Estimated by a model fitted to DFT

m-hafnium oxide, complex formed by a Te substitutional on O and a Si substitutional on Hf
functional: ML-HSE06 hybrid DFT
binding energy of the complex (Fermi level at the host's own trapped hole's level, isolated defects minus complex): 2.25 eV